We used a machine-learned model to estimate what the named method would give for every value below; these are not calculations or measurements. Some random noise has been added.

The ML-DFT (r2SCAN) functional places the best-site segregation energy for the HfGa$_{2}$/Ge(100) heterointerface hosting the Pt_i defect (remark: an idealized interface) at -3.4 eV.
For the dopant segregation energy (positive if the dopant prefers the semiconductor interior to every interface site) for a single chlorine interstitial at the interface between a-Y$_{0.8}$Al$_{0.2}$O$_{1.5}$ and Si(100) (remark: an idealized interface; a learned potential made the glass), the ML-DFT (r2SCAN) value is -5.5 eV.
Our ML-DFT (r2SCAN) estimate of the segregation energy (dopant energy at the best interface site minus that inside the semiconductor) for the B_i defect at the Si(100) face beneath a layer of ZrOs (remark: an idealized interface) is about -3.0 eV.
In the ML-DFT (r2SCAN) description of an extra boron atom between lattice sites at the interface that Si(100) forms with LaCu$_{2}$ (relaxed from COD 1524225) (remark: an idealized interface), the solute segregation energy (energy with the dopant at its preferred interface site less that with it in the semiconductor) is -4.34 eV.
Next is a substitutional bismuth atom at the Si(100) face beneath a layer of a-Ta$_{0.7}$Ga$_{0.3}$O$_{2.2}$ (remark: an idealized interface; a learned potential made the glass), where ML-DFT (r2SCAN) puts the segregation energy (minimum dopant energy over interface sites minus its energy within the semiconductor) at -0.84 eV.
